C28H24O4S4 (R-3m) by ML-r²SCAN+rVV10 => formation energy -0.07 eV/atom
1L MoTe2 on a VSe2 electrode by ML-r²SCAN+rVV10 with HSE06 band edges (remark: this method failed a lab check) => electron barrier 1.18 eV
largely disordered YCo on top of a-Al2O3, with 4.5 O/nm² at the interface by ML-r2SCAN (remark: a learned potential made the glass; this method failed a lab check) => effective work function 3.18 eV
Hf3Al6Ni2S3O23 (P2/c) by ML-HSE06 => predicted band gap 4.18 eV
Dy2Rh2In (P4/mbm) by ML-r2SCAN => plasma frequency 3.62 eV
Cs2TeSe4 (C2/m) by ML-r²SCAN+rVV10 => mean lattice thermal conductivity with one isotope of each element at 300 K by the Boltzmann equation in r2SCAN 0.82 W/(m K)
BiSb3Te6 (R-3m), interstitial Li, in the growth that favours it most by ML-r²SCAN+rVV10 with HSE06 band edges (remark: further charges may be stable) => formation energy with Fermi level in mid gap 0.57 eV
Ti2Ag3 (105) (P4/nmm) by ML-r²SCAN+rVV10 => work function 4.32 eV